To the reader: each result here is what a machine-learned model estimates the named functional would give, not a calculation or measurement. Some random noise has been added.

For Mn on the Si sublattice in the first coordination shell of an interstitial W atom in Si2N2O (Cmc21), ML-HSE06 gives the pairing energy (isolated neutral defects minus neutral pair, positive if bound) as about 6.16 eV.
ML-HSE06 neutral-pair binding energy for the nearest-neighbour configuration of the Sc_Si substitutional defect and Nb substituting for Si in 3C-SiC: 2.00 eV.
ML-HSE06 predicts the pairwise binding energy for Cl occupying one O site with the Ru interstitial as its nearest neighbour in HfSiO4 (remark: all defects neutral) to be -0.18 eV.
For reference, the ML-HSE06 pair dissociation energy (energy needed to split the neutral pair into isolated neutral defects) for one Zr atom in an interstitial position as a nearest neighbour of substitutional As on the O site in Hf0.5Zr0.5O2 in hafnia's polar orthorhombic form, with Hf and Zr in alternate (001) planes is 3.7 eV.
For reference, the ML-HSE06 neutral complex binding energy for monolayer WSe2 containing F on the Se sublattice and an adsorbed Pd atom as nearest neighbours is 0.6 eV.
Our ML-HSE06 estimate of the complex binding energy (sum of the two neutral formation energies minus that of the neutral pair) for Hf on the Sc sublattice and the W_Sc substitutional defect side by side in bixbyite Sc2O3 is about -0.2 eV.
The predicted neutral-pair binding energy for the nearest-neighbour configuration of interstitial Cr and an extra Sc atom between lattice sites in bulk hexagonal BN, using ML-HSE06, is 2.4 eV.
ML-HSE06 binding energy (drop in energy from two distant neutral defects to one neutral pair) for one Mo atom in an interstitial position as a nearest neighbour of an extra B atom between lattice sites in anatase TiO2: -0.1 eV.
The ML-HSE06 functional places the neutral-pair binding energy for the V_P defect and the Mo-on-Ga substitution in adjacent positions in the GaP (F-43m) lattice at 0.9 eV.
For the 1NN complex of one O atom in an interstitial position with substitutional Fe on the Zr site in ZrO2 (P21/c), the ML-HSE06 pair dissociation energy (energy needed to split the neutral pair into isolated neutral defects) is about 1.36 eV.
Based on ML-HSE06, the binding energy (separated minus paired, all defects neutral) for the first-neighbour pair formed by the N vacancy and Y substituting for B in cubic BN is estimated at 4.9 eV.
Density functional theory with ML-HSE06 puts the binding energy (separated minus paired, all defects neutral) for the Ta_Ca substitutional defect adjacent to interstitial Li in CaF2 (Fm-3m) at 0.22 eV.
In the ML-HSE06 description of an empty Mo lattice site next to Te substituting for S in monolayer MoS2, the neutral binding energy (referenced to the two isolated neutral defects, positive if pairing is favoured) is 0.99 eV.
For a system consisting of a complex of an extra C atom between lattice sites and H at an interstitial site at nearest-neighbour separation in bixbyite Sc2O3, the ML-HSE06 association energy (energy released on pairing, with all species neutral) is 3.5 eV.
Entry for Mo substituting for Ga and N substituting for Sb on neighbouring sites in GaSb (F-43m): ML-HSE06 binding energy (separated minus paired, all defects neutral) = 0.9 eV.
In this work, the pair stabilization energy (energy saved by combining two neutral defects into a neutral complex) for a pair of adjacent defects in ZnTe comprising the Hf-on-Zn substitution and As on the Te sublattice at the ML-HSE06 level is about 2.5 eV.
Entry for substitutional S on the O site and a single Bi atom replacing O in adjacent positions in the quartz-type GeO2 lattice: ML-HSE06 defect-pair binding energy (all species neutral, positive for attraction) = -0.2 eV.
Estimated defect-pair binding energy (all species neutral, positive for attraction) for the 1NN complex of one Bi atom in place of a host Mo atom with a single Nb atom replacing Te in monolayer MoTe2 (ML-HSE06): 1.2 eV.
